Estimated by a model fitted to DFT

ML-predicted r2SCAN run on NiSi, vacancy-assisted S on Si sites (with V_Si), orthorhombic finished: migration barrier = 1.41 eV
estimated r2SCAN run on rhombohedral YOF, Br on interstitial sites [+1] finished: kinetic barrier to long-range diffusion = 1.13 eV
estimated r2SCAN run on Al2O3 in R-3c, interstitial Ag in the 0 charge state, corundum finished: migration energy = 1.3 eV
ML-HSE06 run on wurtzite AlN, interstitial Hf, q = +1 finished: rate-limiting migration barrier = 1.64 eV
ML-predicted r2SCAN run on silicon, interstitial Y carrying total charge +3 finished: migration energy = 1.31 eV
ML-estimated r2SCAN run on rhombohedral LiTaO3, +2 state of the Se_O–V_O complex finished: activation energy for migration = 2.37 eV
estimated HSE06 run on MoS2 in P63/mmc, F(i), q = +1, bulk 2H finished: energy barrier for diffusion (excluding formation) = 1.66 eV
surrogate r2SCAN run on Ge, interstitially diffusing Cu in charge state 0, diamond-cubic finished: migration energy = 0.13 eV
ML-estimated r2SCAN run on Ag in Fm-3m, vacancy-mediated Ta_Ag (V_Ag partner), fcc finished: hopping barrier for long-range diffusion = 0.68 eV
surrogate r2SCAN run on quartz-type GeO2, C in interstitial configuration [-2] finished: migration barrier = 1.95 eV
ML-estimated HSE06 run on ZnTe in F-43m, H migration by the interstitial mechanism, zinc-blende, charge -1 finished: diffusion barrier = 0.88 eV
ML-HSE06 run on AlAs, -1 state of vacancy-assisted Ta on Al sites (with V_Al), zinc-blende finished: rate-limiting migration barrier = 2.03 eV